These calculated values have been blurred a little, so none is exact.

The value we adopt for the approximate r2SCAN meta-GGA segregation energy per defect of a Σ7 twist (0001) grain boundary in Ru with its roomy atom taken out and its tight atom taken out is -0.9 eV.
Next is C on N's site next to Mg on Al's site in wurtzite AlN (P63mc), where approximate HSE06 hybrid DFT puts the metastable transition level below conduction band (+1/0) at about 5.13 eV.
The lowest energy found relative to the nearest pair (charge +2, 4.45 Å apart) for the F–Ta complex (F$_{O}$–Ta$_{Hf}$) in ordered Hf$_{0.5}$Zr$_{0.5}$O$_2$ (No. 7, ordered alloy structure), according to approximate r2SCAN meta-GGA, is about 0.2 eV.
Modelling the F–O complex (F$_{O}$–O$_{i}$) in corundum (Al$_2$O$_3$) (remark: F_O–O_i(0) has rearranged away from the named sites; F_O–O_i(-1) has rearranged away from the named sites) with approximate HSE06 hybrid DFT, one finds that the metastable transition level below conduction band (0/-1) is 6.20 eV.
Using approximate r2SCAN meta-GGA, we find that the unrelaxed work of separation for a-ZrO$_2$ with a PtV overlayer (remark: a learned potential made the glass) is about 3.32 J/m².
We report the approximate r2SCAN meta-GGA migration barrier (along [0 1 0]) for Li migration by the interstitial mechanism in Ga2O3 (C2/m, β-phase, charge +1) as about 0.14 eV.
In the approximate r2SCAN+rVV10 description of tetragonal BiOF(001) with a cubic SrTiO$_3$(100) overlayer, the work of separation is about 1.0 J/m².
Property: electron barrier from the lower sheet into the upper; system: LaOI on HfS2; approximate r2SCAN+rVV10 with HSE06 band edges value: about 2.74 eV.
The approximate HSE06 hybrid DFT value of the transition level above valence band (+1/0) for the O–Y complex (O$_{F}$–Y$_{Ca}$) in fluorite CaF$_2$ is 3.0 eV.
The value we adopt for the approximate r2SCAN+rVV10 with HSE06 band edges hole barrier from the lower sheet into the upper of monolayer WTeS stacked on monolayer WSe$_2$ (remark: this method failed a lab check: barrier for holes) is 0.4 eV.
Checked the approximate HSE06 hybrid DFT binding energy (positive if they attract) (between neutral defects) for the Ga–Li complex (Ga$_{Mg}$–Li$_{Mg}$) in rock-salt MgO and got about 5.71 eV.
Approximate r2SCAN meta-GGA | diffusion of the Mo$_{W}$-V$_{W}$ complex in bcc W (No. 229) | top of the highest hop in which the guest moves | 2.17 eV
Q: What is the approximate r2SCAN meta-GGA lowest energy found relative to the nearest pair (charge +2, 4.37 Å apart) for the F–F complex (F$_{O}$–F$_{O}$) in bixbyite In$_2$O$_3$? A: about 0.07 eV.
